Surrogate-model predictions

{"compound": "anatase TiO2", "system": "1NN complex of a single Ti interstitial with the Ta-on-Ti substitution", "method": "ML-estimated HSE06", "reaction energy gain for Ta_Ti(+1) + Ti_i(+3) → Ta_Ti–Ti_i(+4) [eV]": -0.32}